Compound  Space group  Functional  Remark  Bandgap calculated with spin–orbit coupling (SOC) [eV]
BaB2Se4  Cccm  ML-hybrid DFT (HSE06)  -  2.47
Ca2BiTe  P2_1/m  ML-DFT (r2SCAN)  -  0.00
BiNi2Te2  R-3m  ML-r²SCAN+rVV10  -  0.00
PrH2I  P-3m1  ML-hybrid DFT (HSE06)  4f levels left out  2.65